Output of a DFT surrogate for real and hypothetical materials.

- interface between Au3Sn and a-HfO2: ML-DFT (r2SCAN) (remark: a learned potential made the glass) unrelaxed work of separation 0.60 J/m²
- interface between Ga3La and a-ZrO2: ML-DFT (r2SCAN) (remark: a learned potential made the glass) unrelaxed work of separation 2.04 J/m²
- crystalline W3MoC4 on amorphous Al2O3 with 7 O/nm² between them: ML-DFT (r2SCAN) (remark: a learned potential made the glass) unrelaxed work of separation 1.74 J/m²
- interface between Rh3Y and a-SiO2: ML-DFT (r2SCAN) (remark: a learned potential made the glass) unrelaxed work of separation 1.60 J/m²